# Predictions of a model fitted to DFT

Calculations on Ca migration by the vacancy mechanism in CaAl4O7 (C2/c) (charge: 2, path: the easiest) with ML-r2SCAN on a learned potential's paths yield an activation energy for migration of 3.15 eV.
With ML-DD-RSH-CAM, we obtain for the Au(i) defect in AuLaSe2 (P2_1/c) (remark: further charges may be stable) a (+/0) defect level above the top of the valence band of 1.59 eV.
Calculations on Bi2PtSe2 (P-1) with ML-DFT-r2SCAN yield a predicted band gap of 0.00 eV.
With ML-DFT-r2SCAN, we obtain for Ru and Sc on each other's sites in ScRuY (P-62m) (charge: 0) a ΔE for site exchange of a nearby atom pair of 2.76 eV.
Calculations on In0.5625Ga0.4375As/MgS0.875Te0.125 on GaAs(001) with ML-HSE06+SOC (remark: this method failed a lab check) yield a CBM of MgS0.875Te0.125 relative to In0.5625Ga0.4375As of 0.96 eV.
Calculations on Si(110) [Fd-3m] grown on RbNdO2(10-14) [R-3m] with ML-r2SCAN+rVV10 (remark: this method failed a lab check) yield a W_sep of 1.05 J m⁻².
With ML-r2SCAN+rVV10 with HSE06 band edges, we obtain for single-layer MoTe2 in contact with Pd(110) (remark: this method failed a lab check) a ΦBn of 0.85 eV.
With ML-DFT-r2SCAN, we obtain for Cd4KP3 (001) (P4/mmm) a valence band maximum below the vacuum level of 2.51 eV.
Calculations on Br3Li6N (Ibca) (temperature: 300 K) with ML-DFT-r2SCAN yield a lattice thermal conductivity κ_pure of isotopically pure material of 1.37 W m⁻¹ K⁻¹.
Calculations on NiSiY (001) (Pnma) with ML-DFT-r2SCAN yield a vacuum work function of 2.72 eV.
With ML-HSE06+SOC, we obtain for the Hg0.25Cd0.75S0.8125Se0.1875/Al0.25Ga0.75As0.4375Sb0.5625 interface, pseudomorphic on GaSb(001) (remark: this method failed a lab check) a VBM of Hg0.25Cd0.75S0.8125Se0.1875 relative to Al0.25Ga0.75As0.4375Sb0.5625 of -1.24 eV.
Calculations on BaKO6SbSr (110) (F-43m) with ML-DFT-r2SCAN yield a valence band maximum below the vacuum level of 5.37 eV.